| formula | space group | case | functional | ionization potential (IP) [eV] |
|---|---|---|---|---|
| Sr8Zr3TiGe4O24 | Pm-3m | (210) slab | ML-DFT-r2SCAN | 5.37 |
| BaTi2O5 (barium dititanate) | Cmmm | (010) slab | ML-DFT-r2SCAN | 5.37 |
| LiSr3SiTe4I3 | P63 | (10-10) surface | ML-DFT-r2SCAN | 5.23 |
| GaAsO3 | R3m | (10-11) surface | ML-DFT-r2SCAN | 6.73 |
| Ti2Ge3O10 | Pca21 | (100) slab | ML-DFT-r2SCAN | 7.98 |
| CsScW2O8 | P-3m1 | (0001) slab | ML-r2SCAN+rVV10 | 6.67 |
| TlPO4·H2O | P-1 | (010) slab | ML-DFT-r2SCAN | 7.61 |
| NiTeO3 | Pnma | (001) surface | ML-DFT-r2SCAN | 5.67 |